Estimates for ideal, clean interfaces

I4_1md NbAs(001) deposited on I4/mmm La2BiO2(103)
functional: ML-estimated r2SCAN+rVV10
work of separation: 2.5 J/m²

Pnma NiGe(001) deposited on F-43m BeSe(100)
functional: ML-estimated r2SCAN+rVV10
remark: this method failed a lab check: work of separation
work of separation: 1.2 J/m²